orthorhombic arsenic pentafluoride (AsF5) in P212121 by ML-r2SCAN+rVV10 => modulus of elasticity in shear 9.0 GPa
Sc16WIr15O48 in P-1 by ML-r2SCAN+U => bulk modulus B0 215 GPa
tetragonal ordered AgIn0.5Ga0.5Te2 in I-4, Sn at the In position (Sn_In) by ML-r2SCAN+rVV10 with HSE06 band edges (remark: further charges may be stable) => (1+/0) donor level above the valence band 0.85 eV
(01-11)-oriented trigonal V4Ga8IrPd3 surface in P3m1 by ML-DFT (r2SCAN) => workfunction 4.40 eV